Properties predicted by machine learning for real and hypothetical materials

* Sn(100) on Mo2C(101) (ζ-Fe2N structure): ML-r2SCAN+rVV10 (remark: this method failed a lab check) adhesion work (no more than twice the surface energy of the metal) 1.16 J m-2
* Os(0001) on Ti-ended Ti2AlN(0001) (211 MAX structure): ML-r2SCAN+rVV10 (remark: this method failed a lab check) adhesion work (no more than twice the surface energy of the metal) 6.3 J m-2
* La(001)/TiN(110) (rock salt type) interface: ML-r2SCAN+rVV10 (remark: this method failed a lab check) adhesion work (no more than twice the surface energy of the metal) 1.68 J m-2
* Y(0001) on WO3(010) (monoclinic tungsten trioxide structure): ML-r2SCAN+rVV10 (remark: this method failed a lab check) adhesion work (no more than twice the surface energy of the metal) 2.11 J m-2